Zn3PdNi2Y3 (space group P-62m, No. 189) | ML-r2SCAN | daylight through a 10 nm film 27.0 %